Machine-learning estimates, not calculations

Task: estimate the ML-HSE06 result for Ca on Hf's site next to N on O's site in HfO2 (space group Pca21).
Answer: complex binding energy, Ca_Hf(-2) + N_O(-1) → Ca_Hf–N_O(-3) -0.67 eV